A fitted model's guesses for known or invented materials (not first-principles results):

ML-r2SCAN + spin-orbit coupling run on Y2ZrTi2ZnSO13 (R3) finished: magnitude of the conduction-band spin splitting = 0.1 meV
ML-r2SCAN + spin-orbit coupling run on BaPtO2 (Cmcm) finished: magnitude of the conduction-band spin splitting = 0.0 meV
ML-r2SCAN + spin-orbit coupling run on Ba18H30Ag6N4O18S2 (P-1) finished: magnitude of the conduction-band spin splitting = 0.0 meV
ML-r2SCAN + spin-orbit coupling run on H₈AuC₂N₂ (P1) finished: magnitude of the conduction-band spin splitting = 11.5 meV
ML-r2SCAN + spin-orbit coupling run on Cs₂F₆RbTl (Fm3̄m) finished: magnitude of the conduction-band spin splitting = 0.0 meV
ML-r2SCAN + spin-orbit coupling run on Rb2AgCl5 (I4mm) finished: magnitude of the conduction-band spin splitting = 0.3 meV
ML-r2SCAN + spin-orbit coupling run on Ag₅Ba₂LaS₆ (C2/m) finished: magnitude of the conduction-band spin splitting = 0.0 meV
ML-r2SCAN + spin-orbit coupling run on In₂Mg₂S₂Se₃ (P3̄m1) finished: magnitude of the conduction-band spin splitting = 0.0 meV
ML-r2SCAN + spin-orbit coupling run on C4H20N18O2 (Cm) finished: magnitude of the conduction-band spin splitting = 0.0 meV
ML-r2SCAN + spin-orbit coupling run on Br₂P₂ (P2₁/c) finished: magnitude of the conduction-band spin splitting = 0.0 meV
ML-r2SCAN + spin-orbit coupling run on Cl₄HfI₂Tl₂ (C2/m) finished: magnitude of the conduction-band spin splitting = 0.0 meV
ML-r2SCAN + spin-orbit coupling run on Br₆In₂PbTl₂ (C2/m) finished: magnitude of the conduction-band spin splitting = 0.0 meV
ML-r2SCAN + spin-orbit coupling run on LiY(NH2)4 (Cc) finished: magnitude of the conduction-band spin splitting = 0.0 meV
ML-r2SCAN + spin-orbit coupling run on Br₂H₄K₂Sn (I4/mmm) finished: magnitude of the conduction-band spin splitting = 0.0 meV
ML-r2SCAN + spin-orbit coupling run on Bi₂CuFr₂LaS₈ (P2₁/m) finished: magnitude of the conduction-band spin splitting = 0.0 meV
ML-r2SCAN + spin-orbit coupling run on Ga₂MgTe₄ (P4/nbm) finished: magnitude of the conduction-band spin splitting = 0.0 meV
ML-r2SCAN + spin-orbit coupling run on TlTi2(AsO4)3 (Pcca) finished: magnitude of the conduction-band spin splitting = 0.0 meV
ML-r2SCAN + spin-orbit coupling run on LaNiBi (F-43m) finished: magnitude of the conduction-band spin splitting = 15.8 meV
ML-r2SCAN + spin-orbit coupling run on Ca15F13IN4O2 (P-1) finished: magnitude of the conduction-band spin splitting = 0.0 meV
ML-r2SCAN + spin-orbit coupling run on B₄C₂O₁₂Sb₂ (P1) finished: magnitude of the conduction-band spin splitting = 3.1 meV
ML-r2SCAN + spin-orbit coupling run on Ca₂N₅NbW (Cmc2₁) finished: magnitude of the conduction-band spin splitting = 23.8 meV
ML-r2SCAN + spin-orbit coupling run on Ba₅N₆Ti₂ (C2/c) finished: magnitude of the conduction-band spin splitting = 0.0 meV
ML-r2SCAN + spin-orbit coupling run on LiOSSb (Pbcm) finished: magnitude of the conduction-band spin splitting = 0.0 meV
ML-r2SCAN + spin-orbit coupling run on O₅Sr₃ (P1̄) finished: magnitude of the conduction-band spin splitting = 0.0 meV
ML-r2SCAN + spin-orbit coupling run on ordered Cs₀.₅K₁.₅NaZnH₅ (P1̄) finished: magnitude of the conduction-band spin splitting = 0.0 meV
ML-r2SCAN + spin-orbit coupling run on SrTeSe3 (P21/m) finished: magnitude of the conduction-band spin splitting = 0.0 meV
ML-r2SCAN + spin-orbit coupling run on Na₃O₄PbRb (P1̄) finished: magnitude of the conduction-band spin splitting = 0.0 meV
ML-r2SCAN + spin-orbit coupling run on NaSbOS (Pbcm) finished: magnitude of the conduction-band spin splitting = 0.0 meV
ML-r2SCAN + spin-orbit coupling run on FK₅N₄Sn₂ (P4/ncc) finished: magnitude of the conduction-band spin splitting = 0.0 meV
ML-r2SCAN + spin-orbit coupling run on Li₂HfCl₆ (lithium hafnium chloride) (R3̄) finished: magnitude of the conduction-band spin splitting = 0.0 meV
ML-r2SCAN + spin-orbit coupling run on GeO₅RbTa (C2/c) finished: magnitude of the conduction-band spin splitting = 0.0 meV
ML-r2SCAN + spin-orbit coupling run on C₁₆H₁₆La₂S₄P (C2/c) finished: magnitude of the conduction-band spin splitting = 0.0 meV